Output of a DFT surrogate

## a-Ga5Si41Se49S5 (at.%)
ML-r²SCAN+D3 results
remark: a learned potential made the glass
formation energy: -0.33 eV atom⁻¹

## a-Mg0.57Si0.43O1.27N0.11
ML-r2SCAN results
remark: a learned potential made the glass
formation energy: -2.76 eV atom⁻¹

## a-Ga16Ge5Te68S11 (at.%)
ML-r²SCAN+D3 results
remark: a learned potential made the glass
formation energy: -0.12 eV atom⁻¹

## amorphous Ga41Ge11Sb14Se34
ML-r²SCAN+D3 results
remark: a learned potential made the glass
formation energy: -0.34 eV atom⁻¹